triclinic BaAl<sub>2</sub>GeS<sub>6</sub> (P1, no. 1), at 300 K; ML-r2SCAN; percentage contribution of tunneling to thermal conductivity: 14.4
P42/mnm IrO2(100) on R-3 CaSnF6(01-12); ML-r2SCAN+rVV10 with HSE06 band edges (remark: this method failed a lab check); p-type Schottky barrier height: 5.89 eV
monoclinic ScGa<sub>3</sub>O<sub>6</sub> (P2/m, no. 10); ML-r2SCAN; ZPE: 71.6 meV/atom
cubic K<sub>3</sub>P<sub>6</sub>N<sub>11</sub> (P4<sub>1</sub>32, no. 213); ML-r2SCAN; density: 2.72 g/cm³
monoclinic BaB<sub>2</sub>S<sub>4</sub> (P2<sub>1</sub>/c, no. 14), boron self-interstitial (B<sub>i</sub>); ML-r2SCAN with HSE06 band edges (remark: further charges may be stable); E<sub>c</sub> − ε(1-/0): 1.53 eV
tetragonal TaPt<sub>2</sub>As<sub>2</sub>C (I4/mmm, no. 139); ML-r2SCAN; imaginary part of the interband dielectric function at 5 eV: 9.7
monoclinic Bi<sub>4</sub>TeWO<sub>10</sub> (C2/c, no. 15); ML-HSE06; predicted minimum direct band gap: 2.94 eV
Cmm2 V2MoO8(010) on Pa-3 PtP2(110); ML-r2SCAN+rVV10 with HSE06 band edges; E<sub>c</sub>(V<sub>2</sub>MoO<sub>8</sub>) - E<sub>c</sub>(PtP<sub>2</sub>): -0.96 eV
cubic Bi<sub>12</sub>SnO<sub>20</sub> (I23, no. 197), nitrogen-on-oxygen substitution (N<sub>O</sub>), in the growth that favours it most; ML-r2SCAN with HSE06 band edges (remark: further charges may be stable); formation energy in the +1 charge state with the Fermi level at the valence band maximum: 2.70 eV
Al12InCu2Pd16Au (R3); ML-r2SCAN; unscreened free-carrier plasma energy ħω_p: 5.04 eV
SnGaIn2 (P4/mmm); ML-r2SCAN; reflectivity at 450 nm: 90.3 %
rhombohedral LuAlF<sub>6</sub> (R-3m, no. 166); ML-r2SCAN with spin–orbit coupling; spin-splitting energy ΔE (CB): 0.0 meV
rhombohedral FrPaBr<sub>6</sub> (R-3m, no. 166); ML-r2SCAN with spin–orbit coupling; r2SCAN gap with SOC: 1.92 eV
rhombohedral Dy<sub>3</sub>O<sub>4</sub>F (R-3m, no. 166); ML-HSE06 (remark: 4f levels left out); predicted band gap including spin-orbit coupling: 5.95 eV
tetragonal Ca<sub>2</sub>Pt<sub>4</sub>In<sub>3</sub> (I-4m2, no. 119); ML-r2SCAN; abs. cross section per particle volume (small sphere in water, 700–1350 nm): 4.85 μm²/μm³
trigonal KSeO<sub>3</sub>Cl (P-3m1, no. 164); ML-r2SCAN; energy separation between the two lowest conduction bands: 0.73 eV
triclinic Cu<sub>2</sub>NbO<sub>3</sub>(AsO<sub>4</sub>) (P-1, no. 2); ML-r2SCAN shifted to the HSE06 gap; optical absorption coefficient for vertical transitions at a wavelength of 589 nm: 0.0 per μm
monoclinic Ni<sub>3</sub>Pd (C2/m, no. 12); ML-r2SCAN; stiffness coefficient c<sub>44</sub>: 102.1 GPa
trigonal TiPt<sub>3</sub>Al<sub>2</sub> (P-3m1, no. 164); ML-r2SCAN; DOS at the Fermi level (SOC included): 0.500 per eV per atom
orthorhombic BaTb<sub>2</sub>Te<sub>4</sub> (Pnma, no. 62); ML-r2SCAN+rVV10; m<sub>e</sub>* along c: 0.58 mₑ
Fm-3m BaTe(100) on Pnma PdSi(111); ML-r2SCAN+rVV10; minimum interfacial distance: 2.66 Å
junction between GaAsP (P fraction 0.5625) and InGaP (In fraction 0.3125) on GaAs(001); ML-HSE06 with spin–orbit coupling; predicted bandgap of In<sub>0.3125</sub>Ga<sub>0.6875</sub>P: 1.95 eV
LiGe2N3 (Cmc21), at 300 K; ML-r2SCAN; constant-volume volumetric heat capacity ρc_v: 2.51 MJ/(m³ K)
orthorhombic HfGe (Cmcm, no. 63); ML-r2SCAN; stiffness coefficient c<sub>33</sub>: 266 GPa